Estimates, from a fitted model

Columns: ML-estimated thermal expansion coefficient [10⁻⁶/K]; ML-estimated thermal conductivity κ [W/(m K)]; ML-estimated shear modulus [GPa]; ML-estimated volume modulus [GPa]
Sr5Ca3Si4RuC: 13.8, 1.3, 28.1, 46.1
trigonal Ag3RbO2 [P-3m1]: 25.6, 0.9, 9.7, 27.9
CeB2Pt2: 8.5, 14, 54, 159
monoclinic NbBaF7 [P2_1/m]: 18.5, 1.5, 22.5, 40.3
cubic MnCo1.73Fe0.27O4 [Fd-3m]: 10.9, 4.6, 61, 180
Ce0.8Eu0.2O1.925: 11.0, 6.0, 76, 187
Te6V2Cd: 14.5, 2.4, 14.1, 35.1
AgHoAs2: 14.3, 17, 40.5, 85
Ir6Tm2B: 8.1, 11, 106, 258
Mo0.41Ta0.59: 6.7, 68, 75, 221
KSmS2O8: 18.7, 1.9, 26.3, 52
CuRbS: 26.7, 1.5, 11.7, 23.5
Sn0.97Bi0.03Te: 19.0, 3.5, 21.4, 37.9
KTa0.21Nb0.79O3: 8.4, 3.0, 61, 125
Ti2N2O: 7.2, 7.7, 90, 197
Hf(WS4)2: 7.0, 2.2, 14.7, 24.9
CsV2O4: 15.9, 1.9, 33.1, 69
InTiTaC: 8.5, 28, 100, 177
Ge3Bi2Pb3O12: 10.4, 1.3, 30.0, 55
Tl0.98Te0.02: 30.7, 28, 5.7, 31.4
Nd0.98Ca0.02Co1.71As2: 15.6, 9, 55, 84
ErCsO2: 12.8, 2.1, 46.8, 88
Ba3O2: 22.1, 1.4, 9.6, 28.2
Fe2Ru2O7: 7.1, 10, 88, 239
TcNaH6O7: 32.9, 1.5, 11.6, 22.9
F: 44.1, 2.3, 3.52, 4.01
Ca2P1.98Ta0.02O7: 9.1, 2.6, 42.7, 87
Au2MoSr2Se2O12: 15.5, 1.3, 22.1, 55
Zn2Si: 13.6, 9, 51, 77
PdClO: 15.2, 9, 17.5, 41.4
CoBe12: 11.0, 61, 123, 129
As0.56Si0.44: 8.0, 9, 32.0, 50